# Output of a DFT surrogate for materials that may not exist (not calculations)

Zn4TiO5 (P63/mmc) was studied in ML-r2SCAN+U, where its density of states at the Fermi level equals 0.078 per eV per atom.
Fe2Sn3Sb (Fmm2) was studied in ML-DFT-r2SCAN, where its mean acoustic wave velocity equals 2.50 km/s.